KAuSe [Cmcm, orthorhombic], arsenic on the selenium site (As_Se) / ML-r2SCAN+rVV10 with HSE06 band edges (remark: further charges may be stable) / transition level above valence band (0/-1) 1.43 eV
Sc(0001) in contact with LaOBr(001) (matlockite type) / ML-r2SCAN+rVV10 (remark: this method failed a lab check) / work of separation 0.67 J/m²
YPtGa₂ [Cmcm, orthorhombic] / ML-DFT (r2SCAN) / formation energy -1.00 eV per atom
Mg₇V₂P₂O₉ [Cmcm, orthorhombic] / ML-r2SCAN, quasi-harmonic to first order / mean linear thermal expansion at 300 K by r2SCAN 10.7 10⁻⁶/K
LaNiGeSi₂ [I4mm, tetragonal] / ML-DFT (r2SCAN) / formation energy -0.66 eV per atom
Tl₄NpSe₄ [C2/m, monoclinic] / ML-r2SCAN+rVV10 (remark: without LO-TO splitting) / highest zone-center phonon frequency 175 cm⁻¹
W [Im-3m], dilute Sb solute / ML-DFT (r2SCAN) / heat of solution from its element 2.21 eV
Ba₂GaO₃ [P2₁/c, monoclinic], strontium on the barium site (Sr_Ba) / ML-hybrid DFT (HSE06) (remark: further charges may be stable) / transition level above valence band (+1/0) 0.25 eV